Surrogate-model predictions

Calculations on a film of Hf(0001) (P6₃/mmc) on Ge₂ON₂(110) (Cmc2₁) with ML-predicted r2SCAN+rVV10 (remark: this method failed a lab check: work of separation) yield an ideal work of separation of 3.45 J/m^2.
With ML-predicted r2SCAN+rVV10, we obtain for a film of Tl₂PtCl₆(111) (Fm-3m) on Ge(111) (Fd-3m) an ideal work of separation of 0.72 J/m^2.